{"formula": "cubic PbZn31S32", "sg": "P-43m, #215", "xc": "ML-r²SCAN+rVV10", "remark": "without LO-TO splitting", "highest phonon wavenumber at q = 0 (without LO–TO splitting) [cm⁻¹]": 343}
{"formula": "orthorhombic AgNiSn", "sg": "Pnma, #62", "xc": "ML-r2SCAN", "remark": "without LO-TO splitting", "highest phonon wavenumber at q = 0 (without LO–TO splitting) [cm⁻¹]": 219}
{"formula": "trigonal CuNiO2", "sg": "P3m1, #156", "xc": "ML-HSE06", "remark": "without LO-TO splitting", "highest phonon wavenumber at q = 0 (without LO–TO splitting) [cm⁻¹]": 608}
{"formula": "La2CoGaO6", "sg": "P21/c", "xc": "ML-r²SCAN+U", "remark": "without LO-TO splitting", "highest phonon wavenumber at q = 0 (without LO–TO splitting) [cm⁻¹]": 705}